ML-DFT (r2SCAN) predicts that cubic Ca3 Er1 O4 [#221] has a direction-averaged coefficient of linear thermal expansion (CLTE) at room temperature of 12 10⁻⁶/K.
ML-DFT (r2SCAN) predicts that Mg2Ru2O7 [Fd-3m] has a direction-averaged coefficient of linear thermal expansion (CLTE) at room temperature of 8 10⁻⁶/K.
ML-r2SCAN, quasi-harmonic to first order gives orthorhombic F1 Pt3 Ti1 Zn2 [#46] an average linear CTE at room temperature (r2SCAN) of 11 10⁻⁶/K.
ML-DFT (r2SCAN) predicts that CaBr2 [Pnma] has a direction-averaged coefficient of linear thermal expansion (CLTE) at room temperature of 23 10⁻⁶/K.
ML-r2SCAN, quasi-harmonic to first order gives hexagonal Al6 C2 N6 Ta3 Ti3 [#194] an average linear CTE at room temperature (r2SCAN) of 7 10⁻⁶/K.
ML-r2SCAN, quasi-harmonic to first order gives monoclinic O7 Si2 Sr3 [#14] an average linear CTE at room temperature (r2SCAN) of 10 10⁻⁶/K.
ML-r2SCAN+rVV10, quasi-harmonic to first order predicts that orthorhombic Ga2 Ge6 La5 [#55] has an average linear CTE at room temperature (r2SCAN) of 12 10⁻⁶/K.
ML-DFT (r2SCAN) gives orthorhombic Mg2 Pt1 Sm1 [#63] a direction-averaged coefficient of linear thermal expansion (CLTE) at room temperature of 13 10⁻⁶/K.